* tetragonal ordered LaGa0.5Al3.5 [P-4m2, tetragonal]: ML-r²SCAN avg. Im ε_inter for λ from 800 to 2500 nm 44.5
* tetragonal Mg4Rh [I4/m, tetragonal]: ML-r²SCAN avg. Im ε_inter for λ from 800 to 2500 nm 31.3
* cubic Au3HgCo4O12 [Im-3, cubic]: ML-r2SCAN+U avg. Im ε_inter for λ from 800 to 2500 nm 5.1
* Sr3Ni4Hf2 [C2/m]: ML-r²SCAN avg. Im ε_inter for λ from 800 to 2500 nm 29.9
* monoclinic YGe5Mn2 [Cm, monoclinic]: ML-r²SCAN avg. Im ε_inter for λ from 800 to 2500 nm 49.6
* SnCoRh [P63/mmc]: ML-r²SCAN avg. Im ε_inter for λ from 800 to 2500 nm 34.2
* hexagonal ZrFZn [P-62m, hexagonal]: ML-r²SCAN avg. Im ε_inter for λ from 800 to 2500 nm 20.3
* orthorhombic Sc8GePdSe6 [Cmmm, orthorhombic]: ML-r²SCAN avg. Im ε_inter for λ from 800 to 2500 nm 21.1
* BaSr3Ca4Ge12PdPt3 [Fmmm]: ML-r²SCAN avg. Im ε_inter for λ from 800 to 2500 nm 21.1
* Hf3ZrRh2Ga2Al [Amm2]: ML-r²SCAN avg. Im ε_inter for λ from 800 to 2500 nm 34.1
* monoclinic Ba2ScTe4P2Pt9 [P2_1/m, monoclinic]: ML-r²SCAN avg. Im ε_inter for λ from 800 to 2500 nm 25.4
* cubic Cs2KMgF6 [Fm-3m, cubic]: ML-r²SCAN avg. Im ε_inter for λ from 800 to 2500 nm 0.1
* Pd7Ga2Te [I4/mmm]: ML-r²SCAN avg. Im ε_inter for λ from 800 to 2500 nm 42.9
* monoclinic Ca5Ag4 [C2/m, monoclinic]: ML-r²SCAN avg. Im ε_inter for λ from 800 to 2500 nm 32.6
* rhombohedral Ti3AtTe8 [R-3m, rhombohedral]: ML-r2SCAN+rVV10 avg. Im ε_inter for λ from 800 to 2500 nm 15.5
* IrPtAl [P-62m]: ML-r²SCAN avg. Im ε_inter for λ from 800 to 2500 nm 40.8
* tetragonal La2Bi4Si3Sb [P-4m2, tetragonal]: ML-r²SCAN avg. Im ε_inter for λ from 800 to 2500 nm 37.6
* orthorhombic ZrVB [Cmcm, orthorhombic]: ML-r²SCAN avg. Im ε_inter for λ from 800 to 2500 nm 34.4
* monoclinic Y2Rh2In [C2/c, monoclinic]: ML-r²SCAN avg. Im ε_inter for λ from 800 to 2500 nm 37.6
* monoclinic Cu4Bi2Te5S6 [C2/c, monoclinic]: ML-r²SCAN avg. Im ε_inter for λ from 800 to 2500 nm 12.0
* orthorhombic NbGaGe2Os2 [Pmm2, orthorhombic]: ML-r²SCAN avg. Im ε_inter for λ from 800 to 2500 nm 17.9
* Cr2Cu3NiIr3S12 [Amm2]: ML-r²SCAN avg. Im ε_inter for λ from 800 to 2500 nm 11.8
* monoclinic BaAu2As2 [P2_1/m, monoclinic]: ML-r²SCAN avg. Im ε_inter for λ from 800 to 2500 nm 22.3
* monoclinic La4Ca2BTe [P2/m, monoclinic]: ML-r2SCAN+rVV10 avg. Im ε_inter for λ from 800 to 2500 nm 28.5